Calculated results with some random noise added

At the approximate HSE level, the C–O complex (CN–ON) in sinoite (Si$_{2}$N$_{2}$O) (remark: C_N–O_N(0) has rearranged away from the named sites) shows a pair binding energy (positive means attraction) for neutral defects of 3.24 eV.

At the approximate HSE level, the Al–O complex ($\mathrm{Al_{Si}}$–$\mathrm{O_{i}}$) in beta-Si$_{3}$N$_{4}$ (remark: the host may rearrange around Al_Si–O_i(-3)) shows a transition level ε(-3/-1) measured from the VBM of 3.01 eV.

According to approximate HSE, Mg on Si's site next to Sc on Si's site in 4H-SiC (P63mc) has a pair binding energy (positive means attraction) for neutral defects of 0.61 eV.

At the approximate HSE level, the C–Y complex (CO–YHf) in polar orthorhombic HfO$_{2}$ (Pca2$_{1}$, #29) shows a transition level ε(0/+1) measured from the VBM of 3.23 eV.